Task: estimate the ML-r2SCAN+rVV10 with HSE06 band edges result for Zr₃GeO₈(001) grown on Ga₂Te₅(100).
Answer: valence band offset ΔE_v (positive if lower in Ga₂Te₅) -2.65 eV

Q: What does ML-HSE06 hybrid DFT give for the (0001) surface of Bi2Si3O9 (P63/m) (from the bulk band edges)?
A: The E_vac − E_VBM is 5.23 eV.